A fitted model's guesses for materials that may not exist (not calculations):

Ga20Si2Ge3As10Se5 (I-42m), (102) surface
functional: ML-r²SCAN
ionization energy: 5.19 eV

trigonal Mn₇V₁₂Si₁₅ (P3₁21)
functional: ML-r²SCAN
shear modulus G: 127 GPa

palladium antimonide/c-BN(001) stack
functional: ML-r2SCAN with HSE06 band edges
remark: this method failed a lab check
Schottky barrier to the conduction band: 3.32 eV

palladium diarsenide/gallium nitride (101̄0) stack
functional: ML-r2SCAN with HSE06 band edges
remark: this method failed a lab check
Schottky barrier to the conduction band: 1.22 eV

Li6Cu9(PO4)8 (P-1), neutral O vacancy, O-rich
functional: ML-r2SCAN+U
ΔEf: 3.54 eV

As₄₃Zn₅₇ glass
functional: ML-r2SCAN with HSE06's shift
remark: a learned potential made the glass; this method failed a lab check
estimated Tauc optical gap: 1.20 eV

niobium-tin/AlGaN₂(101̄0) stack
functional: ML-r²SCAN
interface energy E_int: 1.26 J/m^2

triclinic Ba₃Cd₃Sb₂PF₃ (P1̄), Fᵢ
functional: ML-DD-RSH-CAM
remark: further charges may be stable
E(-1/0) - E_VBM: 0.25 eV

trigonal YGa₃Ge₃N₈ (P3̄), V_N
functional: ML-DD-RSH-CAM
remark: further charges may be stable
E(0/+1) - E_VBM: 3.07 eV

tetragonal VCo₄Ga₅ (P4/mmm)
functional: ML-r²SCAN
shear modulus G: 89 GPa

rhombohedral Nd₂Al₂Se (R3̄m)
functional: ML-HSE06
remark: 4f levels left out
estimated band-gap energy: 0.00 eV

rhombohedral GdH₂F (R3̄m)
functional: ML-r2SCAN+rVV10
electron effective mass: 2.71 m_e